Crystal	Method	Remark	Mass per unit volume [g/cc]
amorphous In47Te30Se23	ML-r²SCAN+rVV10	a learned potential made the glass	5.76
a-Si₂₁.₁Al₁₁.₂Ca₉.₁O₃₉.₂N₁₉.₃	ML-r²SCAN+rVV10	a learned potential made the glass	2.86
amorphous Al38Si34Hf28 oxide	ML-r²SCAN+rVV10	a learned potential made the glass	4.72
amorphous tin-germanium-tellurium-selenium (5 at.% Sn, 31 at.% Ge, 38 at.% Te and 26 at.% Se)	ML-r²SCAN+rVV10	a learned potential made the glass	5.12
amorphous Zr28Ni36P23B13	ML-r2SCAN	a learned potential made the glass	6.62
a-In₂₆.₄Si₆.₂Ga₆.₂O₆₁.₂	ML-r²SCAN+rVV10	a learned potential made the glass	5.94
amorphous Co53B40Al7	ML-r2SCAN	a learned potential made the glass	7.18
a-Zr₁₅.₅La₁₁.₃Hf₁₁O₄₆.₆N₁₅.₅	ML-r²SCAN+rVV10	a learned potential made the glass	6.89
amorphous Ta56Al44 oxide	ML-r²SCAN+rVV10	a learned potential made the glass	6.16
amorphous scandium-indium-tellurium (26 at.% Sc, 8 at.% In and 66 at.% Te)	ML-r²SCAN+rVV10	a learned potential made the glass	5.14
amorphous Ba6Te59Si35	ML-r²SCAN+rVV10	a learned potential made the glass	4.40
a-Ge₂₄Y₄.₅La₃.₈Zr₂.₄O₆₅.₃	ML-r²SCAN+rVV10	a learned potential made the glass	4.74
amorphous Si72Ni28 oxide	ML-r²SCAN+rVV10	a learned potential made the glass	2.67
amorphous Mg39Si32Ir29 oxide	ML-r²SCAN+rVV10	a learned potential made the glass	4.77
amorphous Zr86W14 oxide	ML-r²SCAN+rVV10	a learned potential made the glass	5.74
amorphous tungsten-molybdenum-copper-phosphorus (42 at.% W, 29 at.% Mo, 17 at.% Cu and 12 at.% P)	ML-r2SCAN	a learned potential made the glass	13.37